Estimated by a model fitted to DFT

{"compound": "P4/mbm Nb3B2(100) on Cmmm Nb5B6(010)", "method": "ML-predicted r2SCAN+rVV10", "work of separation [J/m2]": 5.63}
{"compound": "cubic Yb(111)/hexagonal Zr5Al3C(10-10) interface", "method": "ML-predicted r2SCAN+rVV10", "work of separation [J/m2]": 2.11}
{"compound": "B27-TiB(001)/hexagonal Sm(0001) interface", "method": "ML-predicted r2SCAN+rVV10", "work of separation [J/m2]": 3.23}
{"compound": "Cmcm TaB(001) on Pmmn TaNi3(010)", "method": "ML-predicted r2SCAN+rVV10", "work of separation [J/m2]": 5.4}
{"compound": "monoclinic LaTaO4(100)/orthorhombic LaScO3(001) interface", "method": "ML-predicted r2SCAN+rVV10", "work of separation [J/m2]": 1.62}
{"compound": "hexagonal Ti(0001)/cubic GaSb(111)A interface", "method": "ML-predicted r2SCAN+rVV10", "remark": "this method failed a lab check: work of separation", "work of separation [J/m2]": 2.61}
{"compound": "Pm-3m TiTc(111) on Fm-3m LiCl(100)", "method": "ML-predicted r2SCAN+rVV10", "remark": "this method failed a lab check: work of separation", "work of separation [J/m2]": 0.73}
{"compound": "RuAl(110) on Co-ended CoSi(111) (FeSi structure)", "method": "ML-predicted r2SCAN+rVV10", "remark": "this method has passed no lab check, and failed one on pairs that react", "work of separation [J/m2]": 3.78}
{"compound": "P-421c Pd4S(100) on P63/mmc Re(10-11)", "method": "ML-predicted r2SCAN+rVV10", "work of separation [J/m2]": 5.08}
{"compound": "cubic YMg(100)/scheelite-type CaZnF4(001) interface", "method": "ML-predicted r2SCAN+rVV10", "remark": "this method failed a lab check: work of separation", "work of separation [J/m2]": 2.19}
{"compound": "cubic SiC2N4(111)/orthorhombic InI(001) interface", "method": "ML-predicted r2SCAN+rVV10", "work of separation [J/m2]": 0.61}
{"compound": "hexagonal ZnO(10-10)/orthorhombic CuSbS2(001) interface", "method": "ML-predicted r2SCAN+rVV10", "work of separation [J/m2]": 0.71}
{"compound": "R-3m SrSn2As2(0001) on Pnnm PtGe2(110)", "method": "ML-predicted r2SCAN+rVV10", "work of separation [J/m2]": 0.66}
{"compound": "P63/mmc CrSb(0001) on R-3 SbI3(01-12)", "method": "ML-predicted r2SCAN+rVV10", "remark": "this method failed a lab check: work of separation", "work of separation [J/m2]": 1.71}
{"compound": "InSe(0001) (P-6m2)/hexagonal ScAl3C3(0001) interface", "method": "ML-predicted r2SCAN+rVV10", "work of separation [J/m2]": 1.05}
{"compound": "cubic Ca(111)/InSe(0001) (P6_3/mmc) interface", "method": "ML-predicted r2SCAN+rVV10", "remark": "this method failed a lab check: work of separation", "work of separation [J/m2]": 1.82}
{"compound": "SnO(001)/Ca(001) interface", "method": "ML-predicted r2SCAN+rVV10", "remark": "this method failed a lab check: a work of adhesion's change between two substrates", "work of separation [J/m2]": 0.57}
{"compound": "orthorhombic FeB(001)/rock-salt InTe(100) interface", "method": "ML-predicted r2SCAN+rVV10", "work of separation [J/m2]": 1.43}
{"compound": "orthorhombic Y3Ge5(011)/CrB-type TaB(111) interface", "method": "ML-predicted r2SCAN+rVV10", "work of separation [J/m2]": 2.99}
{"compound": "orthorhombic K2PtS2(001)/hexagonal CaIn2P2(0001) interface", "method": "ML-predicted r2SCAN+rVV10", "work of separation [J/m2]": 0.46}
{"compound": "P63/mmc Sc2O2S(0001) on 6H SiC(0001)B", "method": "ML-predicted r2SCAN+rVV10", "work of separation [J/m2]": 1.46}
{"compound": "Mg-ended MgB2(0001)/Be(0001) interface", "method": "ML-predicted r2SCAN+rVV10", "remark": "this method has passed no lab check, and failed one on pairs that react", "work of separation [J/m2]": 2.41}
{"compound": "hcp Tl(10-10)/fcc Cu(100) interface", "method": "ML-predicted r2SCAN+rVV10", "work of separation [J/m2]": 1.76}
{"compound": "hcp Os(10-11)/hexagonal Ho(10-11) interface", "method": "ML-predicted r2SCAN+rVV10", "work of separation [J/m2]": 4.33}